A fitted model's guesses for known or invented materials (not calculations):

Task: estimate the ML-r2SCAN on a learned potential's paths result for Pa vacancy hopping in Na5PaS5 [C2/m] (ion charge: 2, path: the easiest).
Answer: activation barrier for hopping 2.2 eV

Q: What does ML-HSE06 on a learned potential's paths give for Sr migration by the interstitial mechanism in Sr3Sc2O5S [P4/mmm] (charge: 2, path: the easiest)?
A: The activation barrier for hopping is 0.4 eV.

Q: What does ML-HSE06 on a learned potential's paths give for Pu migration by the interstitial mechanism in Tl2PuF6 [Immm] (charge: 2, path: the easiest)?
A: The activation barrier for hopping is 1.5 eV.

Q: What does ML-r2SCAN on a learned potential's paths give for O vacancy hopping in zinc molybdate (ZnMoO4) [P2/c] (ion charge: -2, path: the easiest)?
A: The activation barrier for hopping is 1.0 eV.